Estimated by a model fitted to DFT

m-hafnium dioxide, complex formed by the N interstitial and a vacant O site (N_i–Va_O) / ML-predicted HSE06 / binding energy Eb (Va_O^2+ + N_i^2+ → (Va_O–N_i)^4+, positive means attraction): -0.22 eV
corundum (aluminium oxide), complex formed by Sn incorporated on the Al sublattice and Cl incorporated on the O sublattice (Sn_Al–Cl_O) / surrogate HSE06 (remark: shallow levels aren't counted) / transition level ε(0/2-) measured from the VBM: 7.75 eV